A fitted model's guesses for possibly hypothetical materials.

We ran ML-DFT (r2SCAN) on Mg3O(CO3)2 (space group I-42m) and found that its elastic constant (C33) is 145 GPa.
When PtLi2S2 (space group Immm) is calculated with ML-DFT (r2SCAN), the density is 5.38 g/cm³.
We ran ML-DFT (r2SCAN) on Pt2Te (space group Pnma) and found that its states at the Fermi level is 0.481 per eV per atom.
When ferric molybdate (space group Ia-3d) is calculated with ML-r²SCAN+U shifted to the HSE06 gap, the refractive index at long wavelengths is 1.97.